All values below are estimates from a machine-learned model of what the named method would give, not calculations or measurements. Some random noise has been added.

According to ML-HSE06, the sequential binding energy (energy with which the preformed neutral cluster holds one further neutral interstitial) for the defect in α-germanium made by adding an interstitial F atom to a vacancy decorated with three Sb on adjacent substitutional sites equals 1.69 eV.
If you need the segregation energy (minimum dopant energy over interface sites minus its energy within the semiconductor) for an extra Sc atom between lattice sites at the interface that Si(110) forms with Sc$_2$Pt (remark: an idealized interface), ML-r2SCAN gives about -1.2 eV.
For reference, the ML-r2SCAN+rVV10 work of adhesion (energy per area to part the interface into relaxed surfaces, leaving the impurity where the energy is lower) for a layer of Cu(001) on a substrate of ZrC(110) with Zr at 0.42 monolayer coverage sandwiched between them (remark: this method has passed no lab check, and failed one on pairs that react) is 3.1 J/m^2.
ML-HSE06 puts the association energy (neutral defects, positive means attraction) for the silicon–bismuth complex (SiB–BiAs) in zinc-blende boron monoarsenide at 0.0 eV.
Question: For a pair made of a B atom occupying a Si lattice site and Mn at an interstitial site (B_Si–Mnᵢ) in zinc-blende Si₀.₅Ge₀.₅ (chemically ordered alloy), what is the pairing energy (positive means attraction) for neutral defects in ML-HSE06? Answer: about 1.62 eV.
ML-HSE06 | diamond cubic Si (Fd-3m) containing an extra vanadium atom between lattice sites attached to a vacancy with one Mg on neighbouring lattice sites (remark: all defects neutral) | stepwise interstitial binding energy | 2.73 eV
Density functional theory with ML-r2SCAN puts the best-site segregation energy for the C interstitial in the interfacial region of Ir/Si(001) (remark: an idealized interface) at -2.37 eV.
ML-HSE06 puts the binding energy (neutral defects, positive means attraction) for a vanadium interstitial paired with a Zn interstitial in Ge at 1.3 eV.
We report the ML-HSE06 binding energy for neutral defects (energy released on pairing) for a pair made of phosphorus on the arsenic site and phosphorus on the arsenic site (P$_\text{As}$–P$_\text{As}$) in aluminum arsenide as 0.19 eV.
According to ML-r2SCAN, the interfacial dopant segregation energy for the H interstitial in the interfacial region of amorphous Al$_2$Mg$_2$O$_5$/Si(001) (remark: an idealized interface; a learned potential made the glass) equals -0.3 eV.
The entry for substitutional S on the Si site in the interfacial region of HfRu/Si(001) (remark: an idealized interface) records the ML-r2SCAN segregation energy per atom (most stable interface position minus a position inside the semiconductor) as -1.90 eV.
